Estimated by a model fitted to DFT

Calculations on NiAl(110) on HfSi(111) (FeB structure) with ML-estimated r2SCAN+rVV10 (remark: this method has passed no lab check, and failed one on pairs that react) yield a work of separation of 2.9 J/m^2.
With ML-estimated r2SCAN+rVV10, we obtain for NaScO2 (10-14) with a V (100) overlayer (remark: this method failed a lab check: work of separation) a work of separation of 1.1 J/m^2.
With ML-estimated r2SCAN+rVV10, we obtain for KCl (110) with a GeSe (001) overlayer a work of separation of 0.2 J/m^2.
With ML-estimated r2SCAN+rVV10, we obtain for Pbam Ru5Si3(110) on P-3m1 MgI2(0001) (remark: this method failed a lab check: work of separation) a work of separation of 0.5 J/m^2.
Calculations on BaTe (100) with a K2PtCl4 (001) overlayer with ML-estimated r2SCAN+rVV10 yield a work of separation of 0.2 J/m^2.
Calculations on LiTl (110) with a TiAl3 (001) overlayer with ML-estimated r2SCAN+rVV10 yield a work of separation of 2 J/m^2.
Calculations on Ru (10-10) with a Nb (100) overlayer with ML-estimated r2SCAN+rVV10 yield a work of separation of 5.2 J/m^2.
Calculations on AlSb (110) with an Er (0001) overlayer with ML-estimated r2SCAN+rVV10 (remark: this method failed a lab check: work of separation) yield a work of separation of 2.1 J/m^2.